Estimates, from a fitted model

ML-estimated modulus of compression [GPa]
CaGe0.48Pd2.4Se0.6: 100
MnAsPd: 90
MgCoN: 130
SrY0.78Ga0.22Si: 54
Y2Sn4N6C: 74
FeGa2O6Y: 170
NaCr(TiO3)2: 140
KAs3: 14
SrSn12Os4: 100
Ta8AlWO5: 260
Co(BF4)2: 26
Rb2NiAuF7: 33
MgPH4ClO3: 26
rhombohedral Ni2O4Ti (R-3, rhombohedral): 180
Cd2Pd: 80
NaGe2BiO6: 65